Task: estimate the ML-HSEsol result for Al2 Ca3 P4 (Pnnm).
Answer: ε<sub>s</sub> 14.1